Properties predicted by machine learning for materials that may not exist (not first-principles results)

* (100) Ag2BiGaS4 surface (Pmn2_1), from the bulk band edges: ML-hybrid DFT (HSE06) ionization energy 6.09 eV
* (010) Cs4BiSbO5 surface (P-1), from the bulk band edges: ML-DFT (r2SCAN) ionization energy 2.99 eV
* (100) MnSnGeO6 surface (P4_2nm), from the bulk band edges: ML-hybrid DFT (HSE06) ionization energy 8.99 eV
* K2TaPN4 (I-4), (100) surface, from the bulk band edges: ML-hybrid DFT (HSE06) ionization energy 4.68 eV